formula; method; remark; n-type Schottky barrier height [eV]
BaGe₆/Si(100) contact, with interfacial C; ML-r2SCAN with HSE06 band edges; this method failed a lab check; 0.6
YAu/BAs(110) contact; ML-r2SCAN with HSE06 band edges; this method failed a lab check; 1.5
HfB2 on BP(001); ML-r2SCAN with HSE06 band edges; this method failed a lab check; 1.0
TiS on 6H-SiC(0001); ML-r2SCAN with HSE06 band edges; this method failed a lab check; 0.4
TiB₂/β-Ga₂O₃(100) contact; ML-r2SCAN with HSE06 band edges; this method failed a lab check; 0.2
Pt₃Zn/H-terminated diamond(100) contact; ML-r2SCAN with HSE06 band edges; this method failed a lab check; 4.9
YNi/AlN(0001) contact; ML-r2SCAN with HSE06 band edges; this method failed a lab check; 2.6
Ag₃In/InP(100) contact; ML-r2SCAN with HSE06 band edges; this method failed a lab check; 0.5
VRh/AlN(000-1) contact; ML-r2SCAN with HSE06 band edges; this method failed a lab check; 2.1
V/SiGe(100) contact; ML-r2SCAN with HSE06 band edges; this method failed a lab check; 0.7
YPb₃/InGaP₂(110) contact; ML-r2SCAN with HSE06 band edges; this method failed a lab check; 0.8
YNi₃/ZnO(10-10) contact; ML-r2SCAN with HSE06 band edges; this method failed a lab check; -0.3
AuIn2 on Ga2AsP(110); ML-r2SCAN with HSE06 band edges; this method failed a lab check; 1.3
PdSn/3C-SiC(100) contact; ML-r2SCAN with HSE06 band edges; this method failed a lab check; 0.7
CrB/O-terminated diamond(100) contact; ML-r2SCAN with HSE06 band edges; this method failed a lab check; 3.1
MgGa₂/3C-SiC(100) contact; ML-r2SCAN with HSE06 band edges; this method failed a lab check; 0.4